# Machine-learning estimates

Formula  Symmetry  Theory  Refractive index at 589 nm
Cd1 Sb2  P41212  ML-r2SCAN+rVV10 shifted to the HSE06 gap  4.57
Mn1 Nd1 O6 Te1  P312  ML-r2SCAN+U shifted to the HSE06 gap  2.03
Ag1 As2 Bi1 Mn2 S6  P42mc  ML-r2SCAN shifted to the HSE06 gap  3.72
NiZr2O5  P21/c  ML-r2SCAN+U shifted to the HSE06 gap  2.16
Ca1 O4 Sm2  Pnma  ML-r2SCAN shifted to the HSE06 gap  2.01
B2 F8 Ra1  R-3  ML-r2SCAN+rVV10 shifted to the HSE06 gap  1.41
Ge2 H4 O9 Sr3  P31m  ML-r2SCAN+rVV10 shifted to the HSE06 gap  1.69
Cu2 Hg1 S4 Si1  I-42m  ML-r2SCAN shifted to the HSE06 gap  2.98